Crystal, Symmetry, Case, Method, Remark, Result
In2ZrN2, "R-3m, #166", -, ML-r²SCAN, -, elastic modulus (E) 78 GPa
Na3Ca12Sb7P2, "P2_1, #4", -, ML-r²SCAN+rVV10, -, spin-orbit-corrected cohesive energy E_coh 3.50 eV/atom
Ba2ZnSi2O7, "C2/c, #15", "Zn antisite on the Ba site, growth conditions most conducive to defect formation", ML-r²SCAN with HSE06 band edges, further charges may be stable, defect formation energy of the 0 charge state for E_F at the valence band edge 1.74 eV
C18H18BMoO, P-1, -, ML-r²SCAN+SOC, -, spin-splitting parameter α of the conduction band 0.0000 eV Å